# Properties predicted by machine learning for materials that may not exist (not simulated directly)

| Crystal | Space group | System | Theory | Remark | Result |
|---|---|---|---|---|---|
| In5Co2O12 | P1, triclinic | - | ML-r2SCAN+U | - | bulk modulus 176 GPa |
| SrCa2ZnSe4 | Pmc21 | (010) surface, from the bulk band edges | ML-r²SCAN | - | ionization energy 4.93 eV |
| USn4C3S10 | Cmmm, orthorhombic | - | ML-r2SCAN+rVV10 | - | bulk modulus 29.6 GPa |
| β-Ga1.75In0.25O3/β-Al0.25In0.5Ga1.25O3 heterojunction, strained to β-Al0.5In0.25Ga1.25O3 (010) | - | - | an ML model of a dielectric-dependent hybrid + spin-orbit coupling | this method failed a lab check | hole barrier from the first layer into the second -0.17 eV |
| melt-quenched amorphous Hf0.48Y0.22Zr0.15Si0.15O1.89 | - | - | ML-r²SCAN | a learned potential made the glass | static dielectric constant 17.2 |
| Cs2Sc2ZrS6O24 | P-1, triclinic | - | ML-r2SCAN+U | without LO-TO splitting | top optical phonon 1309 cm-1 |
| ZrNi2Ga/AlN (10-10) | - | - | ML-r²SCAN | - | interface energy 1.61 J/m² |
| monoclinic Nb2O5 (111) with a trigonal SiO2 (10-11) overlayer | - | - | ML-r2SCAN+rVV10 with HSE06 band edges | - | valence offset (film less substrate) -0.66 eV |